Estimated by a model fitted to DFT

Formula & Theory & Remark & Ideal work of separation [J m-2] \\
\hline
rhombohedral RbErO2 (10-14)/orthorhombic La3TaO7 (110) interface & estimated r2SCAN+rVV10 & - & 1.25 \\
rhombohedral IrF3 (0001)/rhombohedral NiBr2 (0001) interface & estimated r2SCAN+rVV10 & - & 0.27 \\
tetragonal Ir3Si (101)/trigonal TiSe2 (0001) interface & estimated r2SCAN+rVV10 & - & 1.35 \\
hexagonal AlN (11-20)/half-Heusler LiZnN (110) interface & estimated r2SCAN+rVV10 & - & 1.42 \\
cubic Pd3Sn (100)/hexagonal VP (10-10) interface & estimated r2SCAN+rVV10 & - & 3.25 \\
Zn(0001) on Ta-ended TaB2(0001) (aluminium diboride structure) & estimated r2SCAN+rVV10 & this method has passed no lab check, and failed one on pairs that react & 3.36 \\
Immm Ti3B4(001) on I41/amd Zr9S2(001) & estimated r2SCAN+rVV10 & - & 3.36 \\
P2/c YTaO4(001) on Fm-3m CaO(100) & estimated r2SCAN+rVV10 & - & 1.02 \\
PbFCl-type BaHCl (001)/orthorhombic BaSiO3 (001) interface & estimated r2SCAN+rVV10 & - & 0.56 \\
P-3m1 ZrTe2(0001) on F-43m LiZnP(110) & estimated r2SCAN+rVV10 & this method failed a lab check: work of separation & 0.36 \\
orthorhombic CuSbS2 (001)/monoclinic GdNbO4 (010) interface & estimated r2SCAN+rVV10 & - & 0.32 \\
rhombohedral Zr3O (10-11)/fcc Pd (100) interface & estimated r2SCAN+rVV10 & - & 4.75 \\